Estimated by a model fitted to DFT

Formula	Space group	Case	Theory	Remark	Result
wurtzite GaN	P63mc	K on Ga's site next to Nb on Ga's site	surrogate HSE	shallow levels aren't counted	(1-/0) CTL above the VBM 3.02 eV
monoclinic zirconium(IV) oxide	P2_1/c	defect pair of a Nb substitutional on Zr and a S substitutional on O	estimated HSE	-	complex binding energy for Nb_Zr′ + S_O× ⇌ (Nb_Zr–S_O)′ (positive means attraction) 0.46 eV
monoclinic hafnium(IV) oxide	P2_1/c	defect pair of a Co interstitial defect and a Cu interstitial defect	estimated HSE	-	complex binding energy for Co_i× + Cu_i• ⇌ (Co_i–Cu_i)• (positive means attraction) 0.4 eV
monoclinic gallium sesquioxide	-	defect pair of a F substitutional on O and a Ni substitutional on Ga	surrogate HSE	shallow levels aren't counted	(0/1+) CTL above the VBM 0.87 eV
GeO2	P3121	Mn migration by the interstitial mechanism, α-quartz, charge 0	surrogate r²SCAN	-	migration barrier 0.28 eV
4H-carborundum	P6_3mc	defect pair of an As substitutional on Si and a Pt substitutional on Si	ML-HSE	-	complex binding energy for p-type limit, E_F = E_v (positive means attraction) -0.37 eV
monoclinic ordered Hf0.5Zr0.5O2	Pc	defect pair of a Cu substitutional on Hf and a Ti substitutional on Hf, alloy with ordered site occupancy	ML-predicted HSE	shallow levels aren't counted	(2-/1-) CTL above the VBM 1.74 eV
h-boron nitride	-	defect pair of a Cd substitutional on B and a Hf substitutional on B	ML-HSE	shallow levels aren't counted	(2-/1-) CTL above the VBM 5.08 eV